Estimates for ideal, clean interfaces

Compound; Theory; Remark; Work of separation [J/m²]
I4/mcm pentamolybdenum trisilicide (100) on P213 PdGa(100); ML-predicted r²SCAN+rVV10; -; 3.54
Pmmn Cu3Al(100) on Pna21 cadmium diphosphide (100); ML-predicted r²SCAN+rVV10; this method failed a lab check: work of separation; 1.25
Pm-3m TmAu(100) on Pnma ZrPtGe(100); ML-predicted r²SCAN+rVV10; -; 3.6
R-3m antimony(0001) on R-3m bismuth(0001); ML-predicted r²SCAN+rVV10; -; 0.54
I4/mcm dicobalt boride (110) on I41md tantalum phosphide (103); ML-predicted r²SCAN+rVV10; -; 3.82
tin(100) in contact with O-terminated PtCoO2(01−11) (delafossite type); ML-predicted r²SCAN+rVV10; this method has passed no lab check, and failed one on pairs that react; 1.89
titanium aluminide (101) in contact with Nb-terminated niobium diboride (0001) (aluminium diboride type); ML-predicted r²SCAN+rVV10; this method has passed no lab check, and failed one on pairs that react; 4.51
P-3m1 calcium magnesium nitride (10-11) on P63/mmc boron nitride (0001); ML-predicted r²SCAN+rVV10; -; 0.32
Pnma Ir2Si(100) on Pm-3m YAg(110); ML-predicted r²SCAN+rVV10; -; 4.09
Pm-3m cesium bromide (110) on I-42d copper gallium telluride (110); ML-predicted r²SCAN+rVV10; -; 0.24
Cmcm Sr3Sn2O7(100) on C2/m Ga2O3(100); ML-predicted r²SCAN+rVV10; -; 0.85
Pnma dicobalt silicide (100) on R32 trinickel diselenide (01-12); ML-predicted r²SCAN+rVV10; -; 2.38
Fm-3m gold(110) on C2/c gadolinium niobate (110); ML-predicted r²SCAN+rVV10; this method failed a lab check: work of separation; 0.87
I4/m Ti5Te4(100) on R-3 BaSnF6(01-12); ML-predicted r²SCAN+rVV10; this method failed a lab check: work of separation; 0.46
P63/mmc holmium(10-10) on Pnma palladium monosilicide (011); ML-predicted r²SCAN+rVV10; -; 3.75
P21/c molybdenum dioxide (010) on I4/mmm indium(001); ML-predicted r²SCAN+rVV10; -; 0.86